Properties predicted by machine learning (not first-principles results)

[ML-DFT (r2SCAN)] PaDyO2 (space group R-3m), (01-12) surface: E_surf = 1.2 J m-2
[ML-DFT (r2SCAN)] MnAuAl (space group P63/mmc), (10-12) surface: E_surf = 1.3 J m-2